Estimates, from a fitted model

Columns: ML-estimated Debye temperature [kelvin]; ML-estimated volume per atom [Å³]; ML-estimated melting point [K]
Rb0.4Cs1.6Te: 104, 50.8, 941
Au2Ru7: 395, 14.34, 1989
K2BiVWO8: 252, 16.40, 1069
HoPtNi4: 339, 14.12, 1879
Zr0.25Dy0.75Sr0.74Bi1.76: 165, 31.9, 1606
Mn2Pt3B: 281, 13.46, 1622
Y4SnTe7: 218, 31.3, 1587
Sr0.02Pb0.98O1.968: 301, 13.86, 1361
PrCuIn: 240, 22.7, 1223
Si2Ru: 600, 13.81, 1839
CaAs12Ru4: 358, 18.08, 1470
Ce2Ca3As5: 263, 25.9, 1779
La2Ge2O5Se2: 295, 18.14, 1466
Cr0.78Pt0.22Te2: 197, 25.3, 1233
Sr2C5Os3: 330, 15.02, 2094
SnCu3C: 292, 13.50, 1021
Ir0.8645Sr0.0455Se2: 250, 19.44, 1517
K2Li0.9Tl0.1InMo3O12: 287, 16.48, 1105
Ce3Si13Pt4: 360, 17.60, 1653
Ba3Fe2S6: 239, 26.1, 1466
Ti3SiGe4: 498, 15.60, 1534
NbCrS2: 404, 15.53, 1778
K2SiS4: 224, 26.6, 834
Sr3Ga2As4: 259, 26.7, 1485
La0.66Er0.34: 153, 34.6, 1294
SmFe7.1Ga4.9: 378, 14.27, 1403
ZrNi2Ge: 340, 14.10, 1706
PAu: 185, 20.2, 967
P0.25Sb0.75: 213, 27.1, 807
LaInSi: 329, 25.1, 1638
Si3Rh: 436, 14.54, 1209
HfFe4Sb12: 304, 21.7, 1182